Crystal  Space group  Theory  Result
monoclinic Y<sub>2</sub>HfHg<sub>6</sub>  C2/m  ML-r²SCAN  E<sub>coh</sub> with spin-orbit coupling 2.45 eV/atom
Y3RhNi2In2Mg  Amm2  ML-r²SCAN  interband ε<sub>2</sub> at 1.5 eV 18.4